| Crystal | Space group | Functional | Daylight through a 10 nm film [%] |
|---|---|---|---|
| AlCu3Ag4Zr2 | No. 115 | ML-DFT (r2SCAN) | 34 |
| Ga2Ru3Ba | No. 63 | ML-DFT (r2SCAN) | 25 |
| Ni4La3Sb4 | No. 71 | ML-DFT (r2SCAN) | 34 |
| Mn6Cu4Nb | No. 187 | ML-DFT (r2SCAN) | 22 |
| Au2PtNiGa2 | No. 166 | ML-DFT (r2SCAN) | 29 |
| CuRu2La3 | No. 123 | ML-DFT (r2SCAN) | 20 |
| ordered Cd2.5Zn2.5Mn | No. 14 | ML-DFT (r2SCAN) | 17 |
| Hf2GeC | R3m | ML-DFT (r2SCAN) | 26 |
| YMgZnGa2 | P4/mbm | ML-DFT (r2SCAN) | 20 |
| AlRu4Co | No. 123 | ML-DFT (r2SCAN) | 10 |
| TiTaCrCo | F-43m | ML-DFT (r2SCAN) | 13 |
| Pt3Ge2Si | No. 63 | ML-DFT (r2SCAN) | 27 |
| RuIrGaAl3La | No. 162 | ML-DFT (r2SCAN) | 28 |
| Ca2Ni4Ge3Sb | P-4m2 | ML-DFT (r2SCAN) | 42 |
| Sc2MgHfAs4 | P2/m | ML-r²SCAN+rVV10 | 32 |
| Ta2PtNi6Ca3 | No. 166 | ML-DFT (r2SCAN) | 26 |
| Pt6Ga23Hf2La6 | No. 25 | ML-DFT (r2SCAN) | 18 |
| Mo3Co | No. 63 | ML-DFT (r2SCAN) | 12 |
| AgYGe | No. 194 | ML-DFT (r2SCAN) | 27 |
| Mn2ZnHf3 | No. 123 | ML-DFT (r2SCAN) | 26 |
| V3Sc3Ho4Sb9 | No. 216 | ML-r²SCAN+rVV10 | 30 |
| Ti2LaBa2O7 | No. 147 | ML-r²SCAN+U | 93 |
| Ta3B4 | No. 71 | ML-DFT (r2SCAN) | 25 |
| CuFePaHf | No. 99 | ML-DFT (r2SCAN) | 23 |
| NiZr5C4 | C2/m | ML-DFT (r2SCAN) | 31 |
| Sr2NiIrSn4 | Amm2 | ML-DFT (r2SCAN) | 35 |
| Co18Ti9Sr2P13 | No. 44 | ML-DFT (r2SCAN) | 19 |
| V4As8P | C222 | ML-DFT (r2SCAN) | 16 |
| NiSc2Si | No. 11 | ML-DFT (r2SCAN) | 28 |
| Pt4Nb3Sc6O18 | No. 139 | ML-DFT (r2SCAN) | 77 |
| Au6Ga5La5 | No. 38 | ML-DFT (r2SCAN) | 24 |
| Lu25Cd6Ga4Te10 | Cm | ML-r²SCAN+rVV10 | 34 |